Estimates, from a fitted model

# ML-estimated band gap E_g [electron-volts]; ML-estimated Young's modulus [GPa]
Nd2SrTe4 is 1.44 52
Si5O(AsO4)6 (#148) is 5.59 132
Y0.8Lu0.2VO4 is 3.70 140
AgIn0.9Sn0.1O2 (#166) is 2.99 92
Na2La2Sb2S9 is 2.05 43.3
Hf0.8Ti0.2O2 is 3.79 246
CsAuSe4 is 1.56 21.6
Tb3Lu3Ta2O14 is 4.23 209
La4Eu3Se9 is 1.59 72
Mn3H2S6N6O7 is 3.16 33.0
Rb1.95K0.05Te is 2.83 14.4
Mn0.9Pb0.1PS3 is 2.78 45.0
GaNa(ZrSe3)2 is 1.70 45.4
Ga0.73Al0.27P is 2.34 132
Ba0.6Sr0.4YNaS3 is 3.53 72
Zn0.24Ga0.76P0.7S0.3 is 2.35 123
LaYSSeO is 2.66 100
EuP4S7 is 2.00 36.4
Sn0.9471Ge0.0499Se (#62) is 0.87 43.7
ZnCs2SiS4 is 4.16 23.5
Tl2GeS3 is 2.09 23.3
FeAgO3 is 0.63 126
Gd2InO5 is 4.18 152
Ba3Ga2SnO8 is 3.90 121